## tetragonal CuGa4AlTe8 (copper gallium aluminum telluride) (space group P-42m), nickel at the tellurium position (Ni_Te), in the growth limit that most favours this defect
ML-r²SCAN with HSE06 band edges results
remark: further charges may be stable
formation energy with Fermi level in mid gap: 2.22 eV

## orthorhombic Sc6ZnP2Rh3 (space group Pmm2)
ML-r2SCAN results
bulk modulus: 114 GPa

## orthorhombic Sc3Ta2B20 (scandium tantalum boride) (space group Pnma)
ML-HSE06 results
estimated band gap: 0.00 eV

## monoclinic Sr6Y2Ga4O15 (strontium yttrium gallium oxide) (space group C2), for T = 300 K
ML-r2SCAN results
isotopically pure lattice thermal conductivity: 1.06 W/(m K)

## monoclinic ThRh2P2 (thorium rhodium phosphide) (space group C2/c), (100) slab
ML-r2SCAN results
surface energy: 1.26 J/m²

## PdO2 (space group P63mc), (10-10) surface
ML-r2SCAN results
ionization energy: 6.92 eV

## a-Hf-La-Si-Al-O (cation ratio Hf:La:Si:Al = 52:29:13:6)
ML-r²SCAN with HSE06's shift results
remark: a learned potential made the glass; this method failed a lab check
estimated Tauc gap: 5.68 eV

## Ca2Zn3Ni4As6 (space group Pmma)
ML-r²SCAN+rVV10 results
plasma frequency: 3.22 eV

## rhombohedral AlGaB (aluminum gallium boride) (space group R-3m)
ML-r²SCAN, quasi-harmonic to first order results
mean linear thermal expansion at 300 K by r2SCAN: 14.9 10⁻⁶/K

## Pm-3m TiIr3(110) on R-3m PtTe(0001)
ML-r²SCAN+rVV10 results
remark: this method failed a lab check
work of separation: 2.41 J/m²

## Pt3Sn(111)/YVO4(110) interface
ML-r²SCAN+rVV10 results
remark: this method failed a lab check
work of separation: 0.66 J/m²

## TeO2(100) (P41212) covered by HfS3(001) (P21/m), fit 2
ML-r²SCAN+rVV10 with HSE06 band edges results
valence offset (film less substrate): -0.34 eV

## a-SiO2/a-HfO2 interface with Mo–Ca oxide interlayer (cation ratio 75:25)
ML-r2SCAN results
remark: a learned potential made the glass; this method failed a lab check; the HfO2 is largely crystalline
threshold shift: -0.419 V

## tetragonal ZrReIr2Pd4 intermetallic (space group P-42m), (201) slab
ML-PBEsol results
surface energy: 2.25 J/m²

## hexagonal La2Pd12P7 (lanthanum palladium phosphide) (space group P-6), (12-31) slab
ML-r2SCAN results
work function: 4.26 eV

## cubic Ir33C31 (iridium carbide) (space group P-43m), neutral iridium vacancy (V_Ir), Ir-rich
ML-r2SCAN results
formation energy: 0.67 eV